Im-3m Ta(111) on C2/c Nb2O5(100) / ML-r2SCAN+rVV10 with HSE06 band edges (remark: this method failed a lab check) / n-SBH 0.30 eV
Fd-3m ScNi2(100) on C2/m In2Ge2O7(010), fit 2 / ML-r2SCAN+rVV10 with HSE06 band edges (remark: this method failed a lab check) / n-SBH -0.07 eV